Rough figures, taken from calculations and perturbed at random

{"compound": "zinc-blende GaSb", "system": "Si_Sb-Te_Sb complex", "method": "approximate HSE06", "binding energy in the neutral charge state [eV]": 0.87}
{"compound": "α-quartz SiO2", "space_group": "P3221", "system": "1NN complex of C substituting for O with an extra H atom between lattice sites", "method": "approximate HSE06", "pair binding energy at total charge +1 [eV]": 1.47}
{"compound": "monoclinic HfO2", "system": "Mg-on-Hf substitution and S at a site normally held by O side by side", "method": "approximate HSE06", "CBM-referenced depth of ε(+2/0) [eV]": 2.85}
{"compound": "bixbyite Y2O3", "system": "F_O-Si_Y pair", "method": "approximate HSE06", "binding energy in the neutral charge state [eV]": 1.53}
{"compound": "monoclinic ZrO2", "system": "Mg_Zr substitution next to Nb replacing a Zr atom", "method": "approximate HSE06", "pair binding energy (Mg_Zr(-2) + Nb_Zr(0) → Mg_Zr–Nb_Zr(-2)) [eV]": -0.06}
{"compound": "hexagonal BN", "system": "silicon on the boron site", "method": "approximate HSE06", "+1/0 ionization level above the VBM [eV]": 3.75}
{"compound": "wurtzite GaN", "system": "Be atom at an interstitial site beside an Al_Ga substitution", "method": "approximate HSE06", "binding energy at E_F = the conduction band's bottom [eV]": 0.14}
{"compound": "hexagonal La2O3", "system": "complex of a Ge atom occupying a La site and Si substituting for La", "method": "approximate HSE06", "binding energy (positive if they attract) (Ge_La(-1) + Si_La(+1) → Ge_La–Si_La(0)) [eV]": 0.51}
{"compound": "hafnon, HfSiO4", "system": "P on Si's site next to P on Si's site", "method": "approximate HSE06", "remark": "some electrons of P_Si–P_Si(-4) may be the host's own; P_Si–P_Si(-4) may not be converged; some electrons of P_Si(-3) may be the host's own", "binding energy associated with P_Si(-3) + P_Si(-1) → P_Si–P_Si(-4) [eV]": -0.6}
{"compound": "3C-SiC", "space_group": "F-43m", "system": "P substituting for Si immediately neighbouring P at a site normally held by Si", "method": "approximate HSE06", "binding energy of the neutral pair [eV]": -0.92}
{"compound": "anatase TiO2", "space_group": "I41/amd", "system": "Mg on Ti's site next to N on O's site", "method": "approximate HSE06", "ε(0/-3) above the valence band maximum [eV]": 1.95}
{"compound": "zinc-blende InP", "system": "complex of beryllium substituting for indium and tin on the indium site", "method": "approximate HSE06", "binding energy (attraction positive) for Be_In(-1) + Sn_In(+1) → Be_In–Sn_In(0) [eV]": 0.27}
{"compound": "α-Al2O3", "space_group": "R-3c", "system": "substitutional Ca on the Al site as a nearest neighbour of a single Hf atom replacing Al", "method": "approximate HSE06", "energy of the 0/-1 transition below the conduction band bottom [eV]": 1}
{"compound": "rock-salt MgO", "system": "F on O's site next to a vacancy of Mg", "method": "approximate HSE06", "thermodynamic +1/0 level above the valence band [eV]": 0.24}
{"compound": "β-Ga2O3", "system": "substitutional Be on the Ga sublattice paired with a Ti_Ga substitution", "method": "approximate HSE06", "binding energy of the 0 complex [eV]": 0.74}
{"compound": "wurtzite AlN", "space_group": "P63mc", "system": "nearest-neighbor pair of Sc on the Al site and Ge on the Al site", "method": "approximate HSE06", "binding energy (positive if they attract) (between neutral defects) [eV]": 0.75}